Machine-learning estimates, not calculations

## WN(0001) (P-6m2)/Sn(101) (I41/amd)
ML-predicted r²SCAN+rVV10 results
work of separation: 3.29 J/m²